Surrogate-model predictions for known or invented materials (not calculations)

Formula; Theory; Remark; W_sep [J m⁻²]
Ca(111) on ZrC(110) (rock salt structure); ML-r²SCAN+rVV10; this method failed a lab check; 2.79